# Surrogate-model predictions for possibly hypothetical materials

Within ML-DFT-r2SCAN, Ti2TaPd in Imma is found to have an absorptive part of the interband relative permittivity at 1.5 eV of 35.6. Within ML-r2SCAN+rVV10, RhF3(01-12)/Cu(110) is found to have a shortest nearest-neighbor distance across the interface of 1.93 Å. BaAuAlGe2 in I4mm was studied in ML-DFT-r2SCAN, where its elastic stiffness C66 equals 34.1 GPa. Interstitial H in DyPS4 in I41/acd (in the growth that favours it most) was studied in ML-r2SCAN with HSE06 band edges (remark: further charges may be stable), where its charge-state +1 formation energy (EF at the VB maximum) equals -0.26 eV. MgB2 on Ga2AsSb(001) was studied in ML-r2SCAN with HSE06 band edges (remark: this method failed a lab check), where its p-type Schottky barrier equals 0.42 eV. Sr2Cu2In in Cmce was studied in ML-r2SCAN+rVV10, where its imaginary relative permittivity (2nk) at 633 nm equals 10.4. Within ML-r2SCAN+rVV10, Rb2TeBr2Cl4 in I4/m is found to have an energy separation ΔE to the next valence band of 0.914 eV. Within ML-DFT-r2SCAN, FeCo4Ga5 in P4/mmm (remark: probably metallic, and in good metals electrons carry most of the heat) is found to have a lower limit of lattice thermal conductivity of 1.27 W/m·K. Within ML-r2SCAN+rVV10, GeS in P63/mmc is found to have a F_vib(298 K) of -23 meV per atom. Within ML-PBEsol+U, Ag3PtF7 in Cm is found to have an IIR of the strongest band of 361 km/mol. Within ML-r2SCAN+rVV10, a-Ge0.16As0.1Te0.16Se0.58 (remark: a learned potential made the glass) is found to have an average bond distance of 2.448 Å. Within ML-r2SCAN+rVV10, PtSn(10-11)/ZrMo2(100) is found to have a shortest nearest-neighbor distance across the interface of 2.60 Å. Within ML-r2SCAN+rVV10 with HSE06 band edges, a P-for-S substitution in TiS2 in R-3m (remark: further charges may be stable) is found to have a (+/0) donor level below the conduction band of 0.40 eV. Rb2NaLuF6 in P21/c was studied in ML-DFT-HSE06, where its average volume per atom equals 17.2 Å³/atom. Within ML-r2SCAN+U, Ga7Fe3Cu7Rh8O48 in P-31c is found to have a sound velocity vT (shear mode) of 3.62 km/s. Ba2YbNa4O8 in Cmmm was studied in ML-DFT-r2SCAN, where its elastic stiffness C11 equals 121 GPa.